Machine-learning estimates (not calculations).

| compound | space group | case | functional | remark | result |
|---|---|---|---|---|---|
| a-ZrO2–HfO2–La2O3 (57.6 mol% ZrO2, 41.4 mol% HfO2, 1 mol% La2O3) | - | - | ML-r2SCAN+rVV10 | a learned potential made the glass | Young's modulus 142 GPa |
| La3CBi | Pnma | - | ML-r2SCAN+rVV10 | - | bulk modulus 56 GPa |
| TiSn2Te9Rh4 | P4_2/mmc | - | ML-DFT (r2SCAN) | - | formation energy -0.44 eV/atom |
| Ra2YUO6 | I4/m | - | ML-r2SCAN+U | - | mean electron effective mass 2.8 m_e |
| a-GeO2–ZnO–B2O3 (51.7 mol% GeO2, 36 mol% ZnO, 12.4 mol% B2O3) | - | - | ML-DFT (r2SCAN) | a learned potential made the glass | static dielectric constant 8.2 |
| Al4Co6Re3Si3W4 | P3m1 | - | ML-DFT (r2SCAN) | - | formation energy -0.29 eV/atom |
| a-La2O3-In2O3-SiO2-ZnO (molar ratio 86.5:5.8:5.8:1.9) | - | - | ML-r2SCAN+rVV10 | a learned potential made the glass | Young's modulus 78 GPa |
| Ti2FeCoNi2F18 | R-3 | - | ML-r2SCAN+U and HSE06 | - | electronic permittivity 2.60 |
| crystalline WC/HfSiO4, with 2 interfacial O atoms per nm² | - | - | ML-DFT (r2SCAN) | a learned potential made the glass; this method failed a lab check | effective work function 5.17 eV |
| Au3Mn3Sn2(0001) surface | P-3m1 | - | ML-DFT (r2SCAN) | - | surface energy 0.69 J/m2 |
| Fr2HgBr2F2 | I4/mmm | - | ML-r2SCAN+rVV10 | - | mean electron effective mass 0.49 m_e |
| PtTaCN(01-18) surface | R-3m | - | ML-DFT (r2SCAN) | - | surface energy 1.04 J/m2 |
| Ag (111)–Ga2O3 (100) (β-gallia structure) interface | - | - | ML-r2SCAN+rVV10 | this method failed a lab check | work of separation 0.67 J/m² |
| Y17Al12 | I-43m | - | ML-DFT (r2SCAN) | - | bulk modulus 59 GPa |
| NaLiB2C2 | P-6m2 | N on C's site | ML-hybrid DFT (HSE06) | further charges may be stable | transition level above valence band (+1/0) 1.42 eV |
| Co5Ni4B | P4/m | (100) surface | ML-RPBE | - | adsorption energy of O by RPBE -0.30 eV |
| HgZnF6 | P4/n | - | ML-r2SCAN+U | - | mean electron effective mass 2.34 m_e |
| La2NiTe6 | Amm2 | - | ML-DFT (r2SCAN) | - | predicted band gap 0.00 eV |
| La2Si2GeN6(010) surface | Pm | - | ML-DFT (r2SCAN) | - | surface energy 1.62 J/m2 |
| CdBe2Se3 | Fdd2 | Ag on the Cd site (Ag_Cd) | an ML model of the study of a defect (r2SCAN, against HSE06's band edges, with one trapped carrier's self-interaction removed) | further charges may be stable | defect's formation energy in mid-gap, under the growth that favours it -0.27 eV |
| SrMgZnAl2N4 | P2/m | - | ML-hybrid DFT (HSE06) | - | static dielectric constant 15.4 |
| Pd8Ag27N24(10-11) surface | R32 | - | an ML model of the study of adsorption in HSE06 (starting from r2SCAN's structures) | - | adsorption energy of H by HSE06 -0.95 eV |
| Ag16Al15CoTe8Se24 | P1 | - | ML-HSEsol | - | formation energy -0.61 eV/atom |
| LiSbO2 | P6_3/mmc | Sb vacancy defect (Vac_Sb) | ML-r2SCAN with HSE06 band edges | further charges may be stable | transition level above valence band (+1/0) 0.81 eV |
| PbZrO3/NaSbO3 on Ba0.5Ca0.5Zr0.5Hf0.5O3(001) | - | - | an ML model of a dielectric-dependent hybrid + spin-orbit coupling | this method failed a lab check | electron barrier from the first layer into the second -2.15 eV |
| ScZr/ZrO2 | - | - | ML-DFT (r2SCAN) | a learned potential made the glass | unrelaxed work of separation 4.60 J/m² |
| TiMnRh4Zn2 | P4/mmm | - | ML-DFT (r2SCAN) | - | formation energy -0.66 eV/atom |
| AuY on amorphous HfO2 with 7 O/nm² between them | - | - | ML-DFT (r2SCAN) | a learned potential made the glass; this method failed a lab check | effective work function 3.76 eV |
| KClF2 | P2_1/c | - | ML-DFT (r2SCAN) | - | predicted band gap 3.70 eV |
| CaYZnIn | P4mm | - | ML-DFT (r2SCAN) | - | formation energy -0.47 eV/atom |
| Ge8CSc15O32 | C2/m | - | ML-PBE0 | - | predicted band gap 3.41 eV |
| Rh5V4 | I4/mmm | - | ML-DFT (r2SCAN) | - | predicted band gap 0.00 eV |